Neural-network predictions for real and hypothetical materials (not simulated directly):

When LiZnTiVN<sub>4</sub> [Pc] is calculated with ML-HSE, the ε<sub>∞</sub> is 6.78.

When Mn<sub>3</sub>Sb<sub>2</sub>O<sub>6</sub> [Cmc2<sub>1</sub>] is calculated with ML-PBEsol+U, on the structure from r2SCAN+rVV10, the ε<sub>∞</sub> is 5.69.

When BaAgTbSnSe<sub>4</sub> [C2] is calculated with ML-r2SCAN and r2SCAN+rVV10, the ε<sub>∞</sub> is 8.7.

We ran ML-r²SCAN on Sc<sub>4</sub>Hf<sub>3</sub>O<sub>12</sub> [P-1] and found that its clamped-ion permittivity ε<sub>∞</sub> computed with the r2SCAN functional is 4.48.

We ran ML-r²SCAN on CaMnPH [C2/m] and found that its clamped-ion permittivity ε<sub>∞</sub> computed with the r2SCAN functional is 9.4.

When eldfellite (sodium iron(III) sulfate) is calculated with ML-r2SCAN+U and HSE06, the ε<sub>∞</sub> is 2.82.

We ran ML-r²SCAN on Tl4MoO5 [I4] and found that its ε<sub>∞</sub> is 6.98.

When ScGeH3CO3 [R-3] is calculated with ML-r²SCAN, the ε<sub>∞</sub> is 2.99.